Approximate values: calculated results with some random noise added.

The approximate r2SCAN ΔE_seg (AlAs bulk → interface) for Cd in place of Al or Ga at the interface of AlAs on GaAs(001) (1.56×10¹⁴ per cm²) is -0.1 eV.
The table lists the approximate r2SCAN ΔE_seg (AlAs bulk → interface) for Si incorporated on Al or Ga sites at the AlAs/GaAs(001) heterojunction interface (1.56×10¹⁴ per cm²) as about 0.0 eV.
In this work, the solute segregation energy ΔE_seg referenced to a bulk-like site in Si for Si₀.₇₅Ge₀.₂₅ on (001) Si with Zn substitution for either Ge or Si at the interface (1.69×10¹⁴ per cm²) (remark: the alloy is an ordered stand-in) at the approximate r2SCAN level is -0.27 eV.
With the approximate r2SCAN functional, the ΔE_seg (In₀.₅Ga₀.₅P bulk → interface) for Si incorporated on Ga or In sites at the In₀.₅Ga₀.₅P/GaAs(001) heterojunction interface (0.78×10¹⁴ per cm²) works out to 0.09 eV.
Density functional theory with approximate r2SCAN puts the solute segregation energy ΔE_seg referenced to a bulk-like site in Ge for bismuth occupying Ge or Si lattice sites at the interface of germanium on (110)-oriented silicon (0.8×10¹⁴ per cm²) at about 0.1 eV.
For interstitial F at the GaP/Si(001) interface (1.69×10¹⁴ per cm²), approximate r2SCAN gives the solute segregation energy ΔE_seg referenced to a bulk-like site in Si as about -0.48 eV.
We report the approximate r2SCAN solute segregation energy ΔE_seg referenced to a bulk-like site in Ge for interstitial fluorine at the interface of germanium grown on (110)-oriented silicon (1.59×10¹⁴ per cm²) as 0.03 eV.
Note on N incorporated on As or P sites at the In₀.₅Ga₀.₅As/InP(001) heterojunction interface (0.72×10¹⁴ per cm²): ΔE_seg (InP bulk → interface) with approximate r2SCAN is -0.02 eV.
At the approximate r2SCAN level, the solute segregation energy ΔE_seg referenced to a bulk-like site in Si for Sn in place of Ge or Si at the interface of Ge on Si(111) (1.95×10¹⁴ per cm²) is about -0.1 eV.
The approximate r2SCAN ΔE_seg (In₀.₂₅Ga₀.₇₅N bulk → interface) for arsenic substituted for nitrogen at the interface of In₀.₂₅Ga₀.₇₅N grown on GaN(0001) (0.71×10¹⁴ per cm²) is about -0.13 eV.
[approximate r2SCAN] The solute segregation energy ΔE_seg referenced to a bulk-like site in Ge for interstitial Br at the Si₀.₅Ge₀.₅/Ge(001) interface (1.55×10¹⁴ per cm²) (remark: the alloy is an ordered stand-in) is about -0.1 eV.
For interstitial H at the Si₀.₇₅Ge₀.₂₅/Si(001) interface (0.84×10¹⁴ per cm²) (remark: the alloy is an ordered stand-in), we find the approximate r2SCAN ΔE_seg (Si₀.₇₅Ge₀.₂₅ bulk → interface) to be about -0.03 eV.
The approximate HSE06 data give the ΔE_seg (InP bulk → interface) for Cu as an interstitial at the interface of In0.5Ga0.5As on InP(001) (1.43×10¹⁴ per cm²) as 0.01 eV.
Q: What is the approximate HSE06 solute segregation energy ΔE_seg referenced to a bulk-like site in Si for Si₀.₅Ge₀.₅ on (001) Si with Sb substitution for either Ge or Si at the interface (1.69×10¹⁴ per cm²) (remark: the alloy is an ordered stand-in)? A: -0.01 eV.
Note that the approximate r2SCAN solute segregation energy ΔE_seg referenced to a bulk-like site in Ge for P in place of Ge at the interface of GaAs on Ge(001) (1.55×10¹⁴ per cm²) is about -0.2 eV.
The predicted ΔE_seg (In₀.₂₅Ga₀.₇₅As bulk → interface) for Be incorporated on Ga or In sites at the In₀.₂₅Ga₀.₇₅As/GaAs(001) heterojunction interface (1.56×10¹⁴ per cm²), using approximate HSE06, is about -0.01 eV.
At the approximate HSE06 level, the ΔE_seg (GaAs bulk → interface) for tellurium substituted for arsenic at the interface of Al₀.₅Ga₀.₅As grown on GaAs(001) (1.56×10¹⁴ per cm²) is -0.05 eV.
